Estimates for ideal, clean interfaces

estimated r2SCAN+rVV10 gives Sr(111) deposited on B-terminated rhenium diboride-type ReB2(0001) (remark: this method has passed no lab check, and failed one on pairs that react) a work of separation W_sep of 2.3 J m-2. estimated r2SCAN+rVV10 predicts that P63/mmc V2AlC(10-10)/Fm-3m TaC(100) has a work of separation W_sep of 1.6 J m-2.